Task: estimate the ML-r2SCAN+rVV10 result for 1L BiOBr supported on Hf(0001).
Answer: work of separation without relaxation 1.02 J/m^2

Task: estimate the ML-r2SCAN result for non-crystalline Ti0.22As0.25S0.53 (remark: a learned potential made the glass).
Answer: static relative permittivity 16.4

Task: estimate the ML-r2SCAN+U, with HSE06's ε∞ result for KLaBiSb3O11 (P23).
Answer: static ε_r 17.0

Task: estimate the ML-r2SCAN+rVV10 result for RbCoAsS4 (I4/mcm).
Answer: electron effective mass 2.25 m0